{"compound": "MgCl2(0001) (P-3m1) deposited on Ag(111) (Fm-3m)", "method": "ML-r2SCAN+rVV10", "remark": "this method failed a lab check", "ideal work of separation [J/m^2]": 0.4}